Surrogate-model predictions

Task: estimate the ML-estimated r2SCAN+rVV10 result for Pnma BaH2(001) on R-3m KErS2(0001).
Answer: work of separation per unit area 0.65 J/m²

Task: estimate the ML-estimated r2SCAN+rVV10 result for a film of Sr3Sn2O7(100) (Cmcm) on AuBr(001) (P42/ncm).
Answer: work of separation per unit area 0.34 J/m²

Task: estimate the ML-estimated r2SCAN+rVV10 result for a film of MgAg(110) (Pm-3m) on Cu(110) (Fm-3m).
Answer: work of separation per unit area 2.43 J/m²

Q: What does ML-estimated r2SCAN+rVV10 give for a film of Ag(111) (Fm-3m) on CdSe(0001)B (P63mc) (remark: this method failed a lab check: work of separation)?
A: The work of separation per unit area is 0.98 J/m².